Estimated by a model fitted to DFT

formula	functional	ideal work of separation (W_sep) [J m-2]
F-43m InAs(110) on C2/m MnPS3(001)	surrogate r²SCAN+rVV10	0.23